Task: estimate the ML-r2SCAN meta-GGA result for Al7GaTe8F8 (space group Cm) (at 300 K).
Answer: median phonon lifetime (heat-carrying modes) 16.8 ps

Task: estimate the ML-r2SCAN meta-GGA result for Nb3FeSi3Ge2 (space group P-62m).
Answer: colour parameter L* 76.9

Task: estimate the ML-r²SCAN+rVV10 shifted to the HSE06 gap result for FrCs$_{2}$SbS$_{4}$ (space group I$\bar{4}$2m, no. 121).
Answer: estimated energy difference ΔE (absorption onset minus band gap) 0.145 eV

Task: estimate the ML-r2SCAN meta-GGA result for Ta2Al7Ge (space group P-4m2).
Answer: θ$_{Debye}$ 478 K

Task: estimate the ML-r²SCAN+rVV10 result for tetragonal CuAl$_{2}$ (110) on a cubic RbI (100) substrate.
Answer: shortest distance across the interface 3.01 angstrom

Q: What does ML-r²SCAN+U give for Ca$_{4}$YGaRh$_{6}$O$_{16}$ (space group Pmc2$_{1}$, no. 26)?
A: The elastic stiffness constant C$_{66}$ is 69.4 GPa.

Task: estimate the ML-r²SCAN+rVV10 shifted to the HSE06 gap result for CsGdSSe (space group P6$_{3}$mc, no. 186).
Answer: n$_{o}$(589 nm) 2.41

Q: What does ML-r2SCAN meta-GGA give for NbWMo$_{6}$ (space group P4/mmm, no. 123)?
A: The ħω_p (max) is 7.20 eV.

Q: What does ML-r²SCAN+rVV10 give for VTaSe$_{2}$S$_{2}$ (space group P$\bar{6}$m2, no. 187)?
A: The mean phonon frequency is 216 cm-1.

Q: What does ML-r2SCAN meta-GGA give for K3Y2Lu2V3Cl12O11 (space group P21/c) (at 300 K)?
A: The lattice thermal conductivity along [001] is 0.53 W/m·K.

Task: estimate the ML-r2SCAN meta-GGA result for RhPtGaLa (space group P4mm, no. 99).
Answer: minimum plasma frequency 3.70 eV

Q: What does ML-r²SCAN with HSE06 band edges give for a Ta$_{3}$Sn contact on AlSb (001) (remark: this method failed a lab check)?
A: The φ$_{Bp}$ is 0.55 eV.